- trigonal CsLi5Zn3S6 [P31m]: ML-DFT-r2SCAN static permittivity 9.7
- MgSiO3 [C2/c], Cr on Mg's site: ML-DFT-HSE06 (remark: further charges may be stable) transition level above valence band (0/-1) 6.13 eV
- rhombohedral Ba2Sr8Mg2Sn2W2O21 [R3m], temperature: 300: ML-DFT-r2SCAN mean lattice thermal conductivity with one isotope of each element at 300 K by the Boltzmann equation in r2SCAN 1.98 W/(m K)
- interface between Ni5Ga3 and silicon(111), with Ga segregation: ML-r2SCAN with HSE06 band edges (remark: this method failed a lab check) electron barrier 0.57 eV
- orthorhombic HfCrAl4 [Pmma], (001) surface plane: ML-DFT-r2SCAN work function 4.13 eV
- hexagonal Hf3TaMo4C8 [P63/mmc]: ML-DFT-r2SCAN predicted band gap 0.00 eV
- amorphous SiO2/HfO2 with a mixed-oxide dipole layer (75% Ge, 25% Yb): ML-DFT-r2SCAN (remark: a learned potential made the glass; this method failed a lab check; the HfO2 is largely crystalline) threshold shift -0.090 V
- crystalline Nb3WC4 on amorphous Al2O3: ML-DFT-r2SCAN (remark: a learned potential made the glass) unrelaxed work of separation 1.13 J/m²